## Al₅V₄InNi₂Au (Fm3̄m)
ML-r²SCAN results
imaginary part of the interband dielectric function at 1 eV: 27.5

## Mn₂AlPd₃Pb₃Au₄ (Pm)
ML-r²SCAN results
Young's modulus E: 64 GPa